Machine-learning estimates, not calculations

According to ML-predicted r2SCAN+rVV10, Y(0001) on Sr-ended SrHfO3(010) (orthorhombic perovskite structure) (remark: this method failed a lab check: a work of adhesion's change between two substrates) has a work of separation of 1.54 J m-2.
According to ML-predicted r2SCAN+rVV10, a film of Ga(001) on AlP(110) (remark: this method failed a lab check: work of separation) has a work of separation of 0.92 J m-2.